## crystalline NbWC2 on amorphous Al2O3
ML-r2SCAN results
remark: a learned potential made the glass
ideal work of separation with unrelaxed surfaces: 1.10 J/m²

## CdCu deposited on a-HfO2
ML-r2SCAN results
remark: a learned potential made the glass
ideal work of separation with unrelaxed surfaces: 0.62 J/m²

## crystalline Zr3TiN4 deposited on a-Al2O3, with 4.5 O/nm² at the interface
ML-r2SCAN results
remark: a learned potential made the glass
ideal work of separation with unrelaxed surfaces: 4.34 J/m²

## Hf3Ca deposited on a-HfO2
ML-r2SCAN results
remark: a learned potential made the glass
ideal work of separation with unrelaxed surfaces: 3.05 J/m²

## CoZn on amorphous Al2O3
ML-r2SCAN results
remark: a learned potential made the glass
ideal work of separation with unrelaxed surfaces: 0.84 J/m²

## largely disordered CdPt deposited on a-HfO2
ML-r2SCAN results
remark: a learned potential made the glass
ideal work of separation with unrelaxed surfaces: 1.41 J/m²

## Ni3Ir deposited on a-HfSiO4, with 7 O/nm² at the interface
ML-r2SCAN results
remark: a learned potential made the glass
ideal work of separation with unrelaxed surfaces: 1.32 J/m²

## SrTl deposited on a-HfO2, with 2 O/nm² at the interface
ML-r2SCAN results
remark: a learned potential made the glass
ideal work of separation with unrelaxed surfaces: 2.64 J/m²

## crystalline Os3Ir on amorphous HfSiO4
ML-r2SCAN results
remark: a learned potential made the glass
ideal work of separation with unrelaxed surfaces: 0.86 J/m²

## NbTc3 deposited on a-HfO2
ML-r2SCAN results
remark: a learned potential made the glass
ideal work of separation with unrelaxed surfaces: 2.77 J/m²

## crystalline ruthenium deposited on a-SiO2
ML-r2SCAN results
remark: a learned potential made the glass
ideal work of separation with unrelaxed surfaces: 0.71 J/m²

## largely disordered Hf3Cu deposited on a-HfO2
ML-r2SCAN results
remark: a learned potential made the glass
ideal work of separation with unrelaxed surfaces: 4.03 J/m²

## largely disordered Hf3Ba deposited on a-ZrO2, with 2 O/nm² at the interface
ML-r2SCAN results
remark: a learned potential made the glass
ideal work of separation with unrelaxed surfaces: 4.17 J/m²

## crystalline lanthanum nitride deposited on a-ZrO2
ML-r2SCAN results
remark: a learned potential made the glass
ideal work of separation with unrelaxed surfaces: 2.52 J/m²

## crystalline Zr3Tl deposited on a-Al2O3
ML-r2SCAN results
remark: a learned potential made the glass
ideal work of separation with unrelaxed surfaces: 3.15 J/m²

## largely disordered Sc3Pt on amorphous Al2O3
ML-r2SCAN results
remark: a learned potential made the glass
ideal work of separation with unrelaxed surfaces: 4.30 J/m²

## Al3Pt deposited on a-SiO2
ML-r2SCAN results
remark: a learned potential made the glass
ideal work of separation with unrelaxed surfaces: 0.90 J/m²

## PdTi deposited on a-Al2O3
ML-r2SCAN results
remark: a learned potential made the glass
ideal work of separation with unrelaxed surfaces: 2.48 J/m²

## crystalline PdW deposited on a-ZrO2
ML-r2SCAN results
remark: a learned potential made the glass
ideal work of separation with unrelaxed surfaces: 2.58 J/m²

## NbSr deposited on a-ZrO2
ML-r2SCAN results
remark: a learned potential made the glass
ideal work of separation with unrelaxed surfaces: 2.91 J/m²

## yttrium deposited on a-Al2O3
ML-r2SCAN results
remark: a learned potential made the glass
ideal work of separation with unrelaxed surfaces: 4.11 J/m²

## Ta3Pt deposited on a-HfO2
ML-r2SCAN results
remark: a learned potential made the glass
ideal work of separation with unrelaxed surfaces: 3.34 J/m²

## crystalline ReZr deposited on a-ZrO2, with 7 O/nm² at the interface
ML-r2SCAN results
remark: a learned potential made the glass
ideal work of separation with unrelaxed surfaces: 3.74 J/m²

## crystalline CuNb on amorphous SiO2
ML-r2SCAN results
remark: a learned potential made the glass
ideal work of separation with unrelaxed surfaces: 1.81 J/m²

## crystalline TiV on amorphous HfO2
ML-r2SCAN results
remark: a learned potential made the glass
ideal work of separation with unrelaxed surfaces: 4.24 J/m²

## La on amorphous Al2O3
ML-r2SCAN results
remark: a learned potential made the glass
ideal work of separation with unrelaxed surfaces: 3.19 J/m²

## Mg3Ta deposited on a-HfO2, with 2 O/nm² at the interface
ML-r2SCAN results
remark: a learned potential made the glass
ideal work of separation with unrelaxed surfaces: 2.59 J/m²

## NiV deposited on a-SiO2
ML-r2SCAN results
remark: a learned potential made the glass
ideal work of separation with unrelaxed surfaces: 1.18 J/m²

## TcAu deposited on a-SiO2
ML-r2SCAN results
remark: a learned potential made the glass
ideal work of separation with unrelaxed surfaces: 0.12 J/m²

## PbTi deposited on a-Al2O3, with 4.5 O/nm² at the interface
ML-r2SCAN results
remark: a learned potential made the glass
ideal work of separation with unrelaxed surfaces: 2.15 J/m²

## crystalline MoWC2 on amorphous ZrO2
ML-r2SCAN results
remark: a learned potential made the glass
ideal work of separation with unrelaxed surfaces: 1.54 J/m²

## LaNi deposited on a-HfO2
ML-r2SCAN results
remark: a learned potential made the glass
ideal work of separation with unrelaxed surfaces: 2.89 J/m²